CuH$_{25}$C$_{26}$N$_8$O$_6$ (Pmm2, No. 25); ML-r2SCAN+rVV10; shear modulus of elasticity: 6.4 GPa